Machine-learning estimates for possibly hypothetical materials (not simulated directly):

At the ML-r2SCAN meta-GGA level, Sc3SnMo4C3 (I41/amd) shows a spin polarization of the current of 0 %.
At the ML-r2SCAN meta-GGA level, MnNi2Pt9 (P-1) shows a spin polarization of the current of 25 %.
According to ML-r2SCAN meta-GGA, MnPt$_2$Al$_3$ (P4/mmm) has a spin polarization of the current of 23 %.
At the ML-r2SCAN meta-GGA level, ZnNiOsGa (F$\bar{4}$3m) shows a spin polarization of the current of 15 %.
At the ML-r2SCAN meta-GGA level, Y$_2$Zr$_4$Mn$_8$ZnIn$_2$ (P4/mbm) shows a spin polarization of the current of 35 %.
According to ML-r2SCAN meta-GGA, MnIr$_2$Al$_3$ (P4/mmm) has a spin polarization of the current of 8 %.
According to ML-r2SCAN meta-GGA, La$_2$Nb$_{14}$Hg$_3$Mo$_{10}$ (P1) has a spin polarization of the current of 3 %.
According to ML-r2SCAN meta-GGA, CaNb$_2$Fe$_9$ (R$\bar{3}$m) has a spin polarization of the current of 26 %.
According to ML-r2SCAN+U, CaMn$_4$F$_{12}$ (Im$\bar{3}$m) has a spin polarization of the current of 100 %.
According to ML-r2SCAN meta-GGA, Eu$_5$Sn$_3$F (I4/mcm) has a spin polarization of the current of 14 %.
According to ML-r2SCAN meta-GGA, RbMn$_6$Ge$_2$ (P4/mmm) has a spin polarization of the current of 13 %.
According to ML-r2SCAN meta-GGA, Mg$_{10}$Sc$_9$V$_3$P$_3$ (Cmcm) has a spin polarization of the current of -2 %.
At the ML-r2SCAN+rVV10 level, VSiTe6 (C2/m) shows a spin polarization of the current of -6 %.
At the ML-r2SCAN meta-GGA level, MnMoSeSO (R$\bar{3}$m) shows a spin polarization of the current of 7 %.
According to ML-r2SCAN meta-GGA, Ta$_2$Mn$_2$AlFe$_5$Si$_2$B$_2$ (P4mm) has a spin polarization of the current of 18 %.
At the ML-r2SCAN meta-GGA level, ScHf2MoNi8 (R3m) shows a spin polarization of the current of -4 %.
According to ML-r2SCAN meta-GGA, ScHf2NbCo8 (R3m) has a spin polarization of the current of 37 %.
At the ML-r2SCAN meta-GGA level, Zr$_6$Al$_8$Co$_5$Cu$_2$ (R32) shows a spin polarization of the current of 11 %.
According to ML-r2SCAN meta-GGA, Zr$_2$NbRu$_9$ (R$\bar{3}$m) has a spin polarization of the current of 1 %.
According to ML-r2SCAN meta-GGA, Hf$_3$MnVIr$_2$W$_2$ (Pnma) has a spin polarization of the current of -2 %.
According to ML-r2SCAN meta-GGA, Ca$_5$Co$_9$Si$_3$Ge$_3$ (P2$_1$/c) has a spin polarization of the current of 26 %.
According to ML-r2SCAN meta-GGA, Gd$_2$Sc$_8$Fe$_{25}$Ge$_2$P$_{16}$ (Cm) has a spin polarization of the current of -1 %.
At the ML-r2SCAN meta-GGA level, YSc$_{10}$AlV$_3$Zn$_2$ (Amm2) shows a spin polarization of the current of -4 %.
According to ML-r2SCAN+rVV10, MnCr2Se6 (C2/m) has a spin polarization of the current of 14 %.
According to ML-r2SCAN meta-GGA, VPdAu (C2/m) has a spin polarization of the current of 0 %.
According to ML-r2SCAN meta-GGA, ZrCo2Al2 (P-3m1) has a spin polarization of the current of 16 %.
According to ML-r2SCAN meta-GGA, Sc2ZnFe2Co (C2/c) has a spin polarization of the current of 44 %.
According to ML-r2SCAN+rVV10, K$_2$NaEuI$_6$ (Fm$\bar{3}$m) has a spin polarization of the current of 96 %.
According to ML-r2SCAN meta-GGA, K$_7$Sr$_2$Cu$_7$Ge$_7$P$_{15}$ (I$\bar{4}$m2) has a spin polarization of the current of -10 %.
At the ML-r2SCAN meta-GGA level, ZnCr2Pt13W2Au (P4/mmm) shows a spin polarization of the current of 7 %.
At the ML-r2SCAN meta-GGA level, Mn$_2$In$_2$GaPd$_9$ (Cmcm) shows a spin polarization of the current of 33 %.
According to ML-r2SCAN meta-GGA, SiMoNi14 (P4/mmm) has a spin polarization of the current of 25 %.